Surrogate-model predictions

{"formula": "film of tetragonal V8N (100) on cubic CdSe (110)", "xc": "surrogate r2SCAN+rVV10", "remark": "this method failed a lab check: work of separation", "work of interfacial separation [J m-2]": 2.56}
{"formula": "film of ζ-Fe2N-type W2C (101) on cubic Ca (111)", "xc": "surrogate r2SCAN+rVV10", "work of interfacial separation [J m-2]": 2.66}
{"formula": "film of zinc-blende BN (100) on rhombohedral NaN3 (01-12)", "xc": "surrogate r2SCAN+rVV10", "work of interfacial separation [J m-2]": 1.21}
{"formula": "film of tetragonal TiAl (001) on cubic RbCl (100)", "xc": "surrogate r2SCAN+rVV10", "remark": "this method failed a lab check: work of separation", "work of interfacial separation [J m-2]": 0.33}